## Ag2CaMnO4 (space group P2/m, no. 10)
ML-r2SCAN+U results
remark: without LO-TO splitting
highest zone-center phonon: 638 cm-1

## Mg3In2Rh4F24 (space group P21/c, no. 14)
ML-r2SCAN meta-GGA results
remark: without LO-TO splitting
highest zone-center phonon: 647 cm-1